All results below come from a machine-learned surrogate that estimates what the named method would give; none is a calculation or measurement. Some random noise has been added.

For reference, the ML-estimated r2SCAN meta-GGA interfacial work of separation for Ba(110) on N-terminated Ti₃AlN(001) with a sheet density of 9.6e14 C atoms per cm² trapped beneath the film (remark: not checked against measurements) is 2.1 J m⁻².
As for a layer of Re(0001) on a substrate of MoO₂(1̄01) with 1/4 ML of N sandwiched between them (remark: not checked against measurements), the work of separation (relaxed, with the impurity staying on whichever surface gives the lower energy) with ML-estimated r2SCAN meta-GGA comes out at 1.6 J m⁻².
The table lists the ML-estimated r2SCAN meta-GGA separation energy per unit area (after relaxation, impurity kept on the side that minimizes the energy) for the In(101)/YF₃(111) stack with B impurities at 6.7e14 cm⁻² between the layers (remark: not checked against measurements) as about 0.5 J m⁻².
Going by ML-estimated r2SCAN meta-GGA, the work of separation for the V(110)/V-terminated V₂AlC(0001) interface after the addition of a sheet density of 1.3e15 Cl atoms per cm² (remark: not checked against measurements) should be about 2.1 J m⁻².
Next is Sb(0001) deposited over F at 3.0 atoms per nm² on W₂B(101) (remark: not checked against measurements), where ML-estimated r2SCAN meta-GGA puts the interfacial work of separation at 0.9 J m⁻².
The work of separation that ML-estimated r2SCAN meta-GGA assigns to LaScO₃(100) covered first with N impurities at 9.8e14 cm⁻² and then with W(110) (remark: not checked against measurements) is 1.3 J m⁻².
For the relaxed separation energy per unit area of a layer of Au(001) on a substrate of ReB₂(101̄0) with O at a dose of 6.2e14 cm^-2 sandwiched between them (remark: this method has passed no lab check, and failed one on pairs that react), ML-estimated r²SCAN+rVV10 yields about 1.6 J m⁻².
In the ML-estimated r2SCAN meta-GGA description of Mo(110) bonded to Y₂Si₂O₇(110) with 7.6 Al atoms per square nanometre in between (remark: not checked against measurements), the relaxed separation work is 0.9 J m⁻².
If you need the separation energy per unit area (after relaxation, impurity kept on the side that minimizes the energy) for the CuAu(101)-on-Ta₂C(011̄1) interface carrying a sheet density of 1.3e15 Cl atoms per cm² (remark: not checked against measurements), ML-estimated r2SCAN meta-GGA gives 1.1 J m⁻².
We consider the Cu(111)/Pd₂Si(0001) interface with 1.2e15 atoms/cm² of B (remark: not checked against measurements), for which the ML-estimated r2SCAN meta-GGA relaxed separation work (lower of the values for leaving the impurity on the film or on the substrate) is 1.85 J m⁻².
According to ML-estimated r²SCAN+rVV10, the work of adhesion (energy per area to part the interface into relaxed surfaces, leaving the impurity where the energy is lower) for W(110) bonded to IrO₂(100) with a sheet density of 7.1e14 H atoms per cm² in between (remark: this method has passed no lab check, and failed one on pairs that react) equals about 3.6 J m⁻².
The ML-estimated r2SCAN meta-GGA work of separation (relaxed, with the impurity staying on whichever surface gives the lower energy) for the TiN(001)/NiSi₂(110) interface after the addition of H at 6.1 atoms per nm² (remark: not checked against measurements) is 0.1 J m⁻².
In the case of the K(110)/TiN(110) interface after the addition of 6.2e14 atoms/cm² of C (remark: not checked against measurements), the relaxed separation work (lower of the values for leaving the impurity on the film or on the substrate) from ML-estimated r2SCAN meta-GGA is 0.9 J m⁻².
Question: For Ti₂N(101) covered first with Ti at a dose of 8.2e14 cm^-2 and then with Ag(001) (remark: this method has passed no lab check, and failed one on pairs that react), what is the relaxed adhesion energy (work per area to split the interface, minimized over which surface keeps the impurity) in ML-estimated r²SCAN+rVV10? Answer: about 3.33 J m⁻².
